BiAsTe glass (atomic ratio Bi:As:Te = 24:12:64) | an ML model of a learned potential | density ρ: 5.77 g/cm³
amorphous Zr2Ga2O7 deposited on 4H-SiC | ML-r2SCAN with hybrid band edges (remark: a learned potential made the glass; this method failed a lab check) | conduction-band offset ΔEc (Zr2Ga2O7 relative to 4H-SiC): 0.22 eV